Machine-learning estimates for possibly hypothetical materials (not simulated directly).

ML-DFT-r2SCAN predicts that K2PtO3 [Fddd] (at 300 K) has a frequency at which the normalised accumulated lattice thermal conductivity reaches 90% of 191 cm-1. ML-r2SCAN+rVV10 predicts that Na₂KBP₂ [C2/m] (calculated at 300 K) has a frequency at which the normalised accumulated lattice thermal conductivity reaches 90% of 137 cm-1. ML-DFT-r2SCAN predicts that CuZn(SeO₃)₂ [C2/m] (calculated at 300 K) has a frequency at which the normalised accumulated lattice thermal conductivity reaches 90% of 179 cm-1. ML-r2SCAN+U predicts that Ho4Cr2O9 [P-3c1] (at 300 K) has a frequency at which the normalised accumulated lattice thermal conductivity reaches 90% of 132 cm-1.